formula & space group & system & theory & remark & result \\
\hline
Mg3InAl & Pnma & - & ML-r2SCAN meta-GGA & - & Drude plasma frequency 5.99 eV \\
Na$_3$Ca$_2$PuO$_6$ & C2/m, #12 & - & ML-r2SCAN+U & - & enthalpy of formation -2.72 eV/atom \\
non-crystalline 51SrO·49HfO$_2$ & - & - & ML-r2SCAN+rVV10 & a learned potential made the glass & ΔE$_{form}$ -3.51 eV/atom \\
fcc copper(110) contact on cubic aluminum arsenide (110) & - & - & ML-r2SCAN+rVV10 with HSE06 band edges & this method failed a lab check & E$_c$ − E$_F$ at the interface 0.91 eV \\
Ba2H3(OH) & P21/m & - & ML-r2SCAN meta-GGA & - & average linear thermal expansivity at T = 300 K 19.7 10⁻⁶/K \\
Ca5GeSe6 & C2/m & - & ML-r2SCAN+rVV10 & - & shear modulus 36.8 GPa \\
amorphous As87Sc13 oxynitride with 37% N & - & - & ML-r2SCAN meta-GGA & a learned potential made the glass & estimated band gap including tail states 2.46 eV \\
CIn & Pm$\bar{3}$m, #221 & - & ML-r2SCAN, quasi-harmonic to first order & - & average linear CTE at 300 K (r2SCAN) 12.9 10⁻⁶/K \\
ZnSb & Pbca & Sn on Sb's site, in the growth that favours it most & ML-r2SCAN with HSE06 band edges & further charges may be stable & formation energy (E$_F$ = E$_g$/2) 0.30 eV \\
CaZr$_2$ON$_2$ & P4/nmm, #129 & - & ML-r2SCAN meta-GGA & - & estimated band-gap energy 0.00 eV \\
interface between YPt$_3$ and O-terminated diamond(100) & - & - & ML-r2SCAN with HSE06 band edges & this method failed a lab check & E$_c$ − E$_F$ at the interface 3.81 eV \\
non-crystalline 69.5SrO·19.8La$_2$O$_3$·10.8TiO$_2$ & - & - & an ML model of a learned potential & - & mass density 4.77 g/cm3 \\
In$_2$Ta$_3$Cl$_9$ & C2/m, #12 & - & ML-r2SCAN+rVV10 & - & m$_h$ 1.85 m_0 \\
amorphous Al53Si26Y21 oxide & - & - & ML-r2SCAN+rVV10 & a learned potential made the glass & mass density 3.41 g/cm3 \\
Mo with Sn in solid solution (700 K) & - & - & ML-r2SCAN meta-GGA & - & segregation free energy at grain boundaries (ΔF$_{seg}$) -0.91 eV \\
Ni with H in solid solution (800 K) & - & - & ML-r2SCAN meta-GGA & - & segregation free energy at grain boundaries (ΔF$_{seg}$) -0.27 eV \\
Tl$_2$AgVCl$_6$ & C2/m, #12 & - & ML-r2SCAN+U+rVV10 & - & m$_h$ 4.6 m_0 \\
1L hafnium disulfide on a nickel(100) electrode & - & - & ML-r2SCAN+rVV10 with HSE06 band edges & this method failed a lab check & E$_c$ − E$_F$ at the interface 0.43 eV \\
In$_{0.4375}$Ga$_{0.5625}$As$_{0.6875}$P$_{0.3125}$/GaAs$_{0.5}$P$_{0.5}$ on GaAs(001) & - & - & ML-HSE06 + spin-orbit coupling & this method failed a lab check & VBO (In$_{0.4375}$Ga$_{0.5625}$As$_{0.6875}$P$_{0.3125}$ relative to GaAs$_{0.5}$P$_{0.5}$) 0.14 eV \\
BaY$_2$Si$_3$O$_{10}$ & P$\bar{3}$m1, #164 & potassium-for-barium substitution (K$_\text{Ba}$) & ML-DD-RSH-CAM & further charges may be stable & (0/-) level relative to the valence band maximum 2.19 eV \\
BaIn$_4$Sb$_3$Au$_2$Se$_{14}$ & Fm$\bar{3}$m, #225 & - & ML-r2SCAN+rVV10 & - & shear modulus 15.6 GPa \\
Cr$_2$(PO$_4$)$_3$ & C2/m, #12 & - & ML-r2SCAN meta-GGA & - & bulk modulus B 73 GPa \\
strontium carbonate & P321, #150 & (10$\bar{1}$2)-oriented surface, from the bulk band edges & ML-r2SCAN meta-GGA & - & valence band maximum below the vacuum level 6.03 eV \\
bilayer Ag2ClF(H2O) & - & - & ML-r2SCAN+rVV10 & this method failed a lab check & work of adhesion (W$_{ad}$) 0.595 J/m^2 \\